Estimated by a model fitted to DFT

formula  method  remark  result
Cmce Ga(100) on I-42d AgAlTe2(101)  ML-predicted r2SCAN+rVV10  this method failed a lab check: work of separation  work per unit area to separate the interface into two free surfaces 0.64 J/m²
rhombohedral PtTe(0001) covered by orthorhombic Pt2Ge3(100)  ML-predicted r2SCAN+rVV10  -  work per unit area to separate the interface into two free surfaces 1.32 J/m²
hexagonal AgCoO2(10-10) covered by tetragonal CuInS2(101)  ML-predicted r2SCAN+rVV10  -  work per unit area to separate the interface into two free surfaces 0.85 J/m²
rhombohedral Sr2NBr(10-14) covered by rock-salt InTe(111)  ML-predicted r2SCAN+rVV10  this method failed a lab check: work of separation  work per unit area to separate the interface into two free surfaces 0.58 J/m²
orthorhombic Ag2GeS3(010) covered by orthorhombic AuSn4(001)  ML-predicted r2SCAN+rVV10  this method failed a lab check: work of separation  work per unit area to separate the interface into two free surfaces 0.77 J/m²
hexagonal Li3P(0001) covered by cubic CuCl(111)A  ML-predicted r2SCAN+rVV10  -  work per unit area to separate the interface into two free surfaces 0.92 J/m²
Pbam Ti9Se2(010) on P4/mcc TaTe4(100)  ML-predicted r2SCAN+rVV10  -  work per unit area to separate the interface into two free surfaces 1.48 J/m²
orthorhombic PdGe(011) covered by cubic ZrN(100)  ML-predicted r2SCAN+rVV10  -  work per unit area to separate the interface into two free surfaces 1.8 J/m²
trigonal Ge2As2Te5(0001) covered by trigonal MgCl2(0001)  ML-predicted r2SCAN+rVV10  -  work per unit area to separate the interface into two free surfaces 0.19 J/m²
P63/mmc Ti2AlN(0001) on P4/mbm Hf3Si2(111)  ML-predicted r2SCAN+rVV10  -  work per unit area to separate the interface into two free surfaces 4.27 J/m²
cubic NbRuSb(100) covered by PbFCl-type BaHCl(001)  ML-predicted r2SCAN+rVV10  -  work per unit area to separate the interface into two free surfaces 0.84 J/m²
VC(110)–Co(0001) interface  ML-predicted r2SCAN+rVV10  this method has passed no lab check, and failed one on pairs that react  reversible work per unit area to separate the interface into two free surfaces 4.72 J/m²
bcc Mo(100) covered by cubic TiW(100) [bcc (100)]  ML-predicted r2SCAN+rVV10  -  work per unit area to separate the interface into two free surfaces 7.14 J/m²
tetragonal Ti3Ge(110) covered by tetragonal Nb5Ge3(110)  ML-predicted r2SCAN+rVV10  -  work per unit area to separate the interface into two free surfaces 4.05 J/m²
hexagonal LaCu2(10-11) covered by cubic FeRh(111)  ML-predicted r2SCAN+rVV10  -  work per unit area to separate the interface into two free surfaces 2.98 J/m²
Fm-3m Al(111) on P-3m1 Ba5Nb4O15(0001)  ML-predicted r2SCAN+rVV10  this method failed a lab check: work of separation  work per unit area to separate the interface into two free surfaces 0.91 J/m²